Estimates, from a fitted model

ML-estimated lattice constant a [Å]
Pt₂PO₂F [Fm3̄m] | 7.14
HfSiBi [P4/nmm] | 3.911
Sr₃CoSb₂Se₀.₁O₈.₉ [P6₃/mmc] | 5.611
EuZnPO [P4/nmm] | 3.944
Ba₂NF [I4₁/amd] | 5.594
Co₂B(PO₄)₃ [P6₃/m] | 8.03
TlCrF₆ [Pa3̄] | 6.47
B₆Ru₁₂Dy [R3̄m] | 7.81
Cs₅Ti₆Se₂₇Cu [P31c] | 11.45
ZnAg₂Cl₄ [I4/mmm] | 7.21
Zr₂Sn [I4/mmm] | 5.376
Ta₁.₉V₀.₁InGa [P6₃/mmc] | 5.534
CeCl₆K₂ [P3̄m1] | 7.30
Cs₂RbLaCl₆ [Fm3̄m] | 11.50
SrC₂Ge₂ [I4/mmm] | 5.224
Dy4MgCo [F-43m] | 14.00
KCa₂Ta₃O₁₀ [P4/mmm] | 4.012
BaPt₃O₄ [Pm3̄n] | 6.297
BaY₂Se₄ [Fd3̄m] | 10.84
Nd₃WNO₉ [P6₃] | 8.89
Pr₃Sn₁₃Ir₄ [Pm3̄n] | 9.38
SmTiCo₁₁ [I4/mmm] | 8.85
Pd₃WO₆ [R3] | 6.52
RbNi₂S₂ [I4/mmm] | 3.833